Surrogate-model predictions for materials that may not exist (not calculations):

Crystal; Space group; Case; Method; Remark; Result
PrMg12Cu6Ag2; P2/m; (11-1) surface; ML-DFT-r2SCAN; -; work function Φ 3.6 eV
hexagonal Sc2CZn; P63/mmc, #194; -; ML-DFT-PBEsol; -; room-temperature resistivity 64 μΩ cm
P21/m Pt6Si5(001) deposited on P63mc ZnO(11-20); -; -; ML-r2SCAN+rVV10 with HSE06 band edges; this method failed a lab check; n-type Schottky barrier height 0.0 eV
PdNiOsB6; P-3m1; -; ML-DFT-r2SCAN; -; shear modulus G 113 GPa
P-3m1 Rb2PtC2(11-20) on P63/mmc MoSe2(0001); -; -; ML-r2SCAN+rVV10; this method failed a lab check; work of separation 0.4 J/m2
amorphous La63Ti22Hf11Fe4 oxide; -; -; ML-DFT-r2SCAN; a learned potential made the glass; static k value 24
Ru in Au at 450 K; -; -; ML-DFT-r2SCAN; -; free energy of solute segregation to grain boundaries -0.1 eV
crystalline Ta3HfN4 on amorphous Al2O3; -; -; ML-DFT-r2SCAN; a learned potential made the glass; rigid work of separation 1.0 J/m2
amorphous Co65B16Mo19; -; -; ML-DFT-r2SCAN; "a learned potential made the glass; the modulus is about 15% above a fully relaxed glass's"; Young modulus 184 GPa
53.8Al2O3-30.8SiO2-15.4SrO glass (mol%); -; -; ML-r2SCAN with HSE06's shift; "a learned potential made the glass; this method failed a lab check"; predicted Tauc gap energy ET 5.8 eV
hexagonal In2Nb2C; P63/mmc, #194; -; ML-DFT-r2SCAN; -; αV/3 at room temperature 8 10⁻⁶/K
BiLa4Ni2; Ima2; -; ML-DFT-r2SCAN; -; predicted electronic band gap 0.0 eV
orthorhombic IrSrSi; Cmce, #64; neutral vacant strontium site (VSr), Sr-rich; ML-DFT-r2SCAN; -; E_f 3.0 eV
amorphous Ta66Al25Ti9 oxide; -; -; ML-r2SCAN+rVV10; a learned potential made the glass; mass density (ρ) 6.5 g/cm³
CdGeAsP; Cc; Al on Ge's site, in the growth that favours it most; ML-r2SCAN with HSE06 band edges; further charges may be stable; formation energy for EF in the middle of the band gap 0.3 eV
amorphous SiO2/HfO2 with a mixed-oxide dipole layer (75% La, 25% Eu); -; -; ML-DFT-r2SCAN; "a learned potential made the glass; this method failed a lab check; the HfO2 is largely crystalline"; ΔVth -0.60 V
orthorhombic ZnCaO2; Pnma, #62; nitrogen substitutional on oxygen (NO); ML-DFT-HSE06; further charges may be stable; donor level (0/+) above Ev 0.7 eV
tetragonal HgMgSi2N4; I-4, #82; -; ML-DD-RSH-CAM with spin-orbit coupling; -; predicted electronic band gap 3.4 eV
tetragonal Y4AsS3(100) surface; I4/mmm, #139; -; ML-DFT-r2SCAN; -; work function Φ 2.4 eV
monoclinic GeTeS; P21/c, #14; native tellurium interstitial (Te_i); ML-DFT-HSE06; further charges may be stable; donor level (0/+) above Ev 0.5 eV
ErAu2 on Si(001); -; -; ML-DFT-r2SCAN; -; interfacial energy 0.7 J/m2
LaOs2 on GaSb(110); -; -; ML-DFT-r2SCAN; -; interfacial energy -0.9 J/m2
amorphous Al2O3 with a crystalline Mo3NbN4 metal gate, with 7 O/nm² at the interface; -; -; ML-DFT-r2SCAN; a learned potential made the glass; rigid work of separation 3.0 J/m2
HfMgSnF8; C2/m; -; ML-r2SCAN+U; -; predicted electronic band gap 4.8 eV
NNbO5; C2/c; (11-2) surface; ML-r2SCAN+rVV10; -; IP 8.3 eV
66SiO2-18WO3-16ZnO glass (mol%); -; -; ML-DFT-r2SCAN; a learned potential made the glass; static k value 5.5
rhombohedral Mo2Pb9Ba12O36; R-3m, #166; -; ML-DFT-HSE06; -; predicted electronic band gap 2.0 eV
tetragonal Ga8Sc5GdO21; I41cd, #110; -; ML-r2SCAN+U; without LO-TO splitting; maximum zone-center phonon frequency (no LO-TO splitting) 770 cm^-1
R-3m CaCN2(01-12) with a Fm-3m TaC(100) overlayer; -; -; ML-r2SCAN+rVV10; this method failed a lab check; work of separation 0.8 J/m2
SrGa2O4; Cm; -; ML-DFT-r2SCAN; -; εs 11
amorphous In61Sb39 oxide; -; -; ML-DFT-r2SCAN; a learned potential made the glass; static k value 16
Na3Tm2InSe6; C2/m; Ca on In's site, in the growth that favours it most; ML-r2SCAN+rVV10 with HSE06 band edges; further charges may be stable; formation energy for EF in the middle of the band gap -0.1 eV